Pn-3m SiC2N4(110) on Fm-3m LaMg3(100) was studied in ML-r2SCAN+rVV10 (remark: this method failed a lab check), where its work of separation equals 1.19 J m-2.
the cubic KCl (100)/monoclinic HfSe3 (001) interface was studied in ML-r2SCAN+rVV10 (remark: this method failed a lab check), where its work of separation equals 0.21 J m-2.
Within ML-r2SCAN+rVV10, the tetragonal TmOI (001)/trirutile MgTa2O6 (101) interface (remark: this method failed a lab check) is found to have a work of separation of 0.26 J m-2.
Pnma NiGe(001) on Fd-3m SrPd2(111) was studied in ML-r2SCAN+rVV10 (remark: this method failed a lab check), where its work of separation equals 2.36 J m-2.